Estimates, from a fitted model

ML-estimated Debye temperature [K]
Sr2Fe1.92Ga0.08Zr4O13 | 510
Zn$_2$RbP$_3$O$_{10}$ | 360
FePt2Bi2 | 150
NbMgSb | 270
PbIn$_2$La | 170
CaRbH$_2$Se$_2$ClO$_6$ (P2/c) | 250
HfN$_{0.56}$Al$_{0.24}$ | 380
Li$_2$Al$_2$Pr | 350
Bi$_2$La$_3$Sb$_2$ | 190
CaPAs$_2$FeO$_7$ | 380
Ni$_4$Sn$_{10.91}$Sb$_{1.09}$ (Im$\bar{3}$) | 250
Cu$_{0.0165}$Ag$_{0.0335}$ZrS$_3$ | 300
Bi$_2$Co$_2$YSe$_2$O$_4$ | 240
CaAu2I8 | 100
SrSn5 | 180
La$_3$As$_6$Pt$_{20}$ | 210
SiNi2Sn | 360
Na$_{0.9}$Fe$_{0.95}$Os$_{0.05}$As | 280
CuRh$_2$Se$_{3.73}$Te$_{0.27}$ | 190
Pd$_{0.7}$Pt$_{0.3}$ | 270
YbNdGdDyErNi5 | 200
BOs$_2$ | 430
IrLaO | 250
Ag$_{0.0023}$Cu$_{0.9977}$ | 340
HgCsTeSe$_3$ | 130
Bi$_3$Eu | 120
CuIr$_2$Te$_{3.92}$S$_{0.08}$ | 160
EuRu$_2$As$_2$ | 240
Be$_2$GeSe$_4$ | 310
BaNiSe2 | 240
Fe3CoN | 370
ZrCoYNbHf (Im$\bar{3}$m) | 240